Surrogate-model predictions for possibly hypothetical materials (not calculations).

Formula; Symmetry; Theory; Bulk elastic modulus [GPa]
KAlBi; C2/m; ML-r2SCAN; 19.3